Predictions of a model fitted to DFT for real and hypothetical materials (not simulated directly).

ML-r2SCAN run on GaGeSi (space group C2) finished: electron band mass = 0.3 mₑ